These calculated values have been blurred a little, so none is exact

rock-salt zirconium nitride in Fm-3m, diffusion of Zr-site Al via Zr vacancies by approximate DFT (r2SCAN) (remark: The lowest form has the vacancy as far from the guest as the definition allows, so they may repel, and be kept together only by the definition) → migration barrier (in all three dimensions) 4.36 eV